ML-r2SCAN meta-GGA predicts that As₇Ga₃Li₃SrZn₃ (P-4m2, #115) has a polaron binding energy for electrons of 14 meV. ML-r2SCAN meta-GGA predicts that CaF₈In₂ (Fmm2, #42) has a polaron binding energy for electrons of 203 meV. ML-r2SCAN meta-GGA gives phoenicochroite (basic lead chromate) a polaron binding energy for electrons of 170 meV. ML-r2SCAN+rVV10 and r2SCAN gives Br₆Cs₂Pb (Fm-3m, #225) a polaron binding energy for electrons of 21 meV. ML-r2SCAN meta-GGA gives ScWN3 (P-3m1) a polaron binding energy for electrons of 84 meV. ML-r2SCAN+rVV10 and r2SCAN predicts that AsBiCa₂OSr₂ (I4mm, #107) has a polaron binding energy for electrons of 25 meV. ML-r2SCAN+rVV10 and r2SCAN gives Mn₂S₅Sc₂ (P3₁21, #152) a polaron binding energy for electrons of 62 meV. ML-r2SCAN+rVV10 and r2SCAN predicts that AsPZn₃ (P2₁/m, #11) has a polaron binding energy for electrons of 13 meV. ML-r2SCAN meta-GGA gives BaZn2Se2 (Pnma) a polaron binding energy for electrons of 23 meV. ML-r2SCAN+rVV10 and r2SCAN predicts that Ag₂As₄GeS₅Se₃ (P2₁/c, #14) has a polaron binding energy for electrons of 22 meV. ML-r2SCAN meta-GGA predicts that Ag₂W₂O₇ (silver ditungstate) (P-1, #2) has a polaron binding energy for electrons of 137 meV. ML-r2SCAN meta-GGA gives As₄BaCd₆O₁₇ (R-3m, #166) a polaron binding energy for electrons of 92 meV. ML-r2SCAN meta-GGA predicts that SrSO₃ (strontium sulfite) (P2₁/m, #11) has a polaron binding energy for electrons of 237 meV. ML-r2SCAN meta-GGA predicts that CdMgS₂ (P3m1, #156) has a polaron binding energy for electrons of 31 meV. ML-r2SCAN+rVV10 and r2SCAN gives F₂O₆P₂Pu (P2₁, #4) a polaron binding energy for electrons of 269 meV. ML-r2SCAN+rVV10 and r2SCAN predicts that BaYAuTe2S (I222) has a polaron binding energy for electrons of 26 meV.